Predictions of a model fitted to DFT for real and hypothetical materials:

According to ML-r2SCAN meta-GGA, tetragonal Co₂GeRh (I4/mmm) has a formation enthalpy of -0.10 eV/atom.
At the ML-HSE06 hybrid DFT level, Cl_O in monoclinic AgFO₃S (P2₁) (remark: further charges may be stable) shows a (+1/0) CTL above the VBM of 1.51 eV.
At the ML-r2SCAN meta-GGA level, Si and Zn on each other's sites in orthorhombic BaO₇Si₂Zn₂ (Cmcm) (charge: 0) shows a defect formation energy E_form of a closely spaced antisite pair of 2.36 eV.
According to ML-r²SCAN with hybrid band edges, amorphous Ti0.8Ho0.2O1.63N0.18 on GaN (remark: a learned potential made the glass; this method failed a lab check; 4f levels left out) has a conduction-edge offset (Ti₀.₈Ho₀.₂O₁.₆₃N₀.₁₈ minus GaN) of 0.53 eV.